Machine-learned estimates follow: all values approximate what the named method would give, and none is a calculation or measurement. Some random noise has been added.

Property: binding energy; system: the Ni_i defect and the Li_Si substitutional defect in adjacent positions in the SiGe, ordered as zinc blende (the real alloy is random) lattice (remark: all defects neutral); ML-HSE06 value: 1.9 eV.
The short answer is that the ML-HSE06 neutral-state binding energy for the 1NN complex of substitutional B on the Si site with one B atom in place of a host Si atom in SiGe (F-43m) is 0.0 eV.
The value we adopt for the ML-HSE06 neutral-interstitial binding energy of the defect in silicon made by adding an interstitial Mo atom to a vacant site bordered by one Be in substitutional positions is 2.93 eV.
With ML-HSE06, the overall binding energy for a vacancy whose nearest neighbours include one As and three Ga in Si (Fd-3m) (remark: all defects neutral) is about 5.46 eV.
Our ML-HSE06 estimate of the binding energy (energy released when two neutral defects form a neutral pair) for a single Br atom replacing Si and one O atom in an interstitial position in adjacent positions in the SiGe, ordered as zinc blende (the real alloy is random) lattice is 1.0 eV.
ML-HSE06 predicts the neutral-pair binding energy (positive when the pair is more stable than its separate neutral parts) for the 1NN complex of Pd at a site normally held by Si with an extra Li atom between lattice sites in SiGe to be 1.4 eV.
ML-HSE06 predicts the attachment energy (one extra neutral interstitial joining a neutral cluster, positive if bound) for a monovacancy with four Se substituted in its first shell in silicon with the Ru interstitial attached to be about 0.78 eV.
For a complex of S at a site normally held by Si and a single O atom replacing Ge at nearest-neighbour separation in SiGe, ordered as zinc blende (the real alloy is random), we find the ML-HSE06 neutral-pair binding energy to be 2.1 eV.
For a pair of adjacent defects in Ge comprising substitutional Hf on the Ge site and Zr at an interstitial site, the neutral complex binding energy expected from ML-HSE06 is 1.46 eV.
For Zr on the Ge sublattice and Mn substituting for Si on neighbouring sites in SiGe, ordered as zinc blende (the real alloy is random), the ML-HSE06 neutral complex binding energy is about 1.7 eV.
Q: What is the ML-HSE06 interstitial-to-cluster binding energy for the complex formed when an extra O atom between lattice sites joins the vacancy-dopant cluster Sn4V in germanium (remark: all defects neutral)? A: 1.32 eV.
[ML-HSE06] The stepwise interstitial binding energy for the defect in Si made by adding an extra Mn atom between lattice sites to the vacancy-dopant cluster P4V (remark: all defects neutral) is 2.45 eV.
We consider the C_i defect added to a vacancy with four Sb on neighbouring lattice sites in Ge (Fd-3m) (remark: all defects neutral), for which the ML-HSE06 binding energy of the added interstitial is 0.8 eV.
With ML-HSE06, the association energy (energy released on pairing, with all species neutral) for a complex of a single W interstitial and an extra Hf atom between lattice sites at nearest-neighbour separation in SiGe is 1.3 eV.
When Al at a site normally held by Si next to one S atom in an interstitial position in Si (Fd-3m) is treated with ML-HSE06, the pair stabilization energy (energy saved by combining two neutral defects into a neutral complex) is 0.88 eV.
The short answer is that the ML-HSE06 binding energy (energy released when two neutral defects form a neutral pair) for the nearest-neighbour configuration of one Mg atom in place of a host Si atom and the Sn-on-Ge substitution in SiGe is 0.3 eV.
